Properties predicted by machine learning for real and hypothetical materials (not calculations):

According to ML-HSE, SrAl4Te7 in Pmn21 has a predicted bandgap of 2.49 eV.
According to ML-r2SCAN with HSE06 band edges, Ag3Sn/GaN(000-1) (remark: this method failed a lab check) has a ΦBn of 1.96 eV.
At the ML-r²SCAN level, the (31-3) face of Y3Ge8 in C2/m shows a γ_surf of 0.78 J/m².
According to ML-r2SCAN with HSE06 band edges, the point defect Te(i) in CdBeTe2 in Pna21 (remark: further charges may be stable) has a (+1/0) thermodynamic transition level above the valence band edge of 0.39 eV.
At the ML-r²SCAN level, Mg2Ni4C in I4/mmm shows a modulus of rigidity of 63 GPa.
At the ML-r²SCAN level, the crystalline HfVN2/amorphous HfSiO4 interface, interfacial oxygen 2 nm⁻² (remark: a learned potential made the glass) shows a work of adhesion Wad for rigid separation of 2.50 J/m².
At the ML-r2SCAN and r2SCAN+rVV10 level, Y2SnSe4 in Cmcm shows a high-frequency dielectric constant ε∞ of 8.7.
At the ML-HSE06+SOC level, the ZnO–In0.375Al0.625N heterointerface (substrate: Al0.5Ga0.5N(10−10)) (remark: this method failed a lab check) shows a valence-band offset (ZnO minus In0.375Al0.625N) of 0.08 eV.